Rough figures, taken from calculations and perturbed at random.

Density functional theory with approximate DFT-HSE06 puts the metastable (2+/1+) thermodynamic transition level below the conduction band edge for Si on Al's site next to Si on Al's site in wurtzite AlN (P63mc) at about 0.63 eV.
When a nearest-neighbor Lu_Hf–Lu_Hf pair in m-hafnium oxide is treated with approximate DFT-HSE06, the metastable (1−/2−) thermodynamic transition level below the conduction band edge is about 4.8 eV.
In this work, the metastable (1−/2−) thermodynamic transition level below the conduction band edge for a nearest-neighbor Ga_Si–F_i pair in 4H-silicon carbide at the approximate DFT-HSE06 level is 2.70 eV.
If you need the metastable (1−/2−) thermodynamic transition level below the conduction band edge for a nearest-neighbor N_O–H_i pair in monoclinic hafnium oxide (P21/c), approximate DFT-HSE06 gives 2.12 eV.
For a system consisting of Cl on O's site next to Na on Cu's site in Cu2O (Pn-3m), the approximate DFT-HSE06 metastable (1+/0) thermodynamic transition level below the conduction band edge is 0.50 eV.
We consider a nearest-neighbor C_O–Mg_Hf pair in monoclinic hafnium oxide (P21/c), for which the approximate DFT-HSE06 metastable (0/1−) thermodynamic transition level below the conduction band edge is about 1.93 eV.
The approximate DFT-HSE06 data give the metastable (1+/0) thermodynamic transition level below the conduction band edge for a nearest-neighbor Hf_La–Zr_La pair in A-lanthanum oxide as about 0.4 eV.
Note that the approximate DFT-HSE06 metastable (7+/6+) thermodynamic transition level below the conduction band edge for a nearest-neighbor N_O–W_Hf pair in HZO (Pc, ordered alloy phase) (remark: the host may rearrange around N_O–W_Hf(+7); N_O–W_Hf(+7) may not be converged; a level of N_O–W_Hf may be missing) is 4.9 eV.
What does approximate DFT-HSE06 give for the metastable (0/1−) thermodynamic transition level below the conduction band edge of F on O's site next to Y on Zr's site in HfZrO4 (Pc, an ordered alloy)? -0.1 eV.
For the metastable (3−/4−) thermodynamic transition level below the conduction band edge of B on Si's site next to P on Si's site in HfSiO4 (I41/amd) (remark: some electrons of B_Si–P_Si(-4) may be the host's own; B_Si–P_Si(-4) may not be converged), approximate DFT-HSE06 yields about 1.43 eV.
With the approximate DFT-HSE06 functional, the metastable (2+/1+) thermodynamic transition level below the conduction band edge for a nearest-neighbor Hf_Ga–S_O pair in β-gallium oxide works out to about 3.4 eV.
At the approximate DFT-HSE06 level, the metastable (1+/0) thermodynamic transition level below the conduction band edge for Sn on Si's site next to interstitial Cu in α-quartz SiO2 (P3221) is about 2.84 eV.
For a nearest-neighbor Ge_Al–O_N pair in wurtzite aluminum nitride, the approximate DFT-HSE06 metastable (1+/0) thermodynamic transition level below the conduction band edge is about 2.92 eV.
The table lists the approximate DFT-HSE06 metastable (0/1−) thermodynamic transition level below the conduction band edge for As_Ge in rutile germanium dioxide as about -0.1 eV.
Here the metastable (0/1−) thermodynamic transition level below the conduction band edge for Al on Zr's site next to N on O's site in monoclinic ZrO2 (P21/c) (remark: the host may rearrange around Al_Zr–N_O(0)) is given by approximate DFT-HSE06 as about 2.6 eV.
